Values estimated by a neural network for known or invented materials (not calculations)

Q: What does ML-r²SCAN+rVV10 with HSE06 band edges give for interstitial H (Hᵢ) in BiAsSe₃ (space group #62) (in the growth that favours it most) (remark: further charges may be stable)?
A: The energy of formation for net charge -1 with the electron chemical potential at the VBM is 2.3 eV.